Estimated by a model fitted to DFT

* 3C-SiC, C_Si-F_C complex: surrogate HSE06 binding energy, neutral complex from neutral partners 1.95 eV
* wurtzite GaN (P63mc), Ge-on-Ga substitution immediately neighbouring Na at an interstitial site: ML-HSE06 (remark: shallow levels aren't counted) ε(+2/0) referenced to the valence band edge 3.14 eV
* zinc-blende ZnSe, complex of Al at a Zn site and a Si_Zn substitution: ML-predicted HSE06 (remark: shallow levels aren't counted) ε(+3/+1) − E_V 1.62 eV
* c-Si, Fe_i-N_i pair: ML-predicted HSE06 (remark: shallow levels aren't counted) transition level above valence band (+1/0) 0.55 eV
* Y3Al5O12, Hf(i), q = +4, garnet: surrogate HSE06 rate-limiting migration barrier 1.52 eV
* α-CaF2, O on F's site next to Te on F's site: ML-HSE06 binding energy (positive if they attract) (between neutral defects) 1.96 eV
* cuprite Cu2O, first-neighbour pair formed by Al substituting for Cu and the W-on-Cu substitution: estimated HSE06 binding energy of the pair in charge state 0 0.21 eV
* rutile SnO2, V_O-Cu_i pair: surrogate HSE06 (remark: shallow levels aren't counted) position of the +3/+1 level above the VBM 1.76 eV
* C (Fd-3m), chlorine atom occupying a carbon site next to substitutional indium on the carbon sublattice: ML-HSE06 (remark: shallow levels aren't counted) ε(+2/+1) above the valence band maximum 1.88 eV
* ceria (CeO2) (Fm-3m), extra, interstitial Co atom beside a vacancy on the O site: surrogate HSE06 (remark: shallow levels aren't counted) +1/0 ionization level above the VBM 3.22 eV
* rock-salt MgO, Ag substituting for Mg paired with Se substituting for O: ML-estimated HSE06 (remark: shallow levels aren't counted) transition level above valence band (+1/0) 1.38 eV
* m-HfO2, F substituting for O next to K substituting for Hf: ML-estimated HSE06 defect-pair binding energy for F_O(+1) + K_Hf(0) → F_O–K_Hf(+1) 0.81 eV